| formula | theory | interface dipole [eV] |
|---|---|---|
| Sr3Ti2O7(001) (I4/mmm) deposited on In5C3As(0001) (P63/mmc) | ML-r²SCAN+rVV10 | -1.9 |
| PdF4(100) (Fdd2) deposited on C(110) (Fd-3m) | ML-r²SCAN+rVV10 | 3.8 |
| CaMg2Bi2(0001) (P-3m1) deposited on GdVO4(100) (I41/amd) | ML-r²SCAN+rVV10 | -0.6 |
| Fm-3m NaF(100) on P-6m2 GaSe(0001) | ML-r²SCAN+rVV10 | -0.2 |